Estimated by a model fitted to DFT

Within estimated HSE06, Cl on the O sublattice and a single C interstitial side by side in α-Al2O3 (remark: shallow levels aren't counted) is found to have a +3/+2 level relative to the VBM of 2.14 eV. Within estimated HSE06, the first-neighbour pair formed by C substituting for S and a single Si atom replacing S in 2H-WS2 (remark: shallow levels aren't counted) is found to have a transition level for -1/-2 relative to the VBM of 1.27 eV. The As_In-Sn_In complex in cubic In2O3 was studied in ML-estimated HSE06 (remark: shallow levels aren't counted), where its transition level above valence band (+3/+1) equals 1.96 eV. Within ML-HSE06, the In_Sn-Mg_Sn pair in tetragonal rutile SnO2 (remark: shallow levels aren't counted) is found to have a ε(-2/-3) − E_V of 1.96 eV. Within ML-HSE06, Si substituting for Hf as a nearest neighbour of Cu substituting for Hf in polar orthorhombic HfO2 (remark: shallow levels aren't counted) is found to have a E(-2/-3) − E_VBM of 2.87 eV. Within surrogate HSE06, the B_Si-Li_Si pair in 4H-SiC (remark: shallow levels aren't counted) is found to have a ε(-1/-2) above the valence band maximum of 1.26 eV. Within surrogate HSE06, substitutional P on the Zr site directly beside Mg at a site normally held by Zr in baddeleyite (ZrO2) (remark: shallow levels aren't counted) is found to have a thermodynamic -1/-3 level above the valence band of 4.46 eV. The 1NN complex of an extra Cu atom between lattice sites with Nb at a site normally held by Ga in zinc-blende GaAs was studied in estimated HSE06 (remark: shallow levels aren't counted), where its +1/-1 level relative to the VBM equals 1.29 eV.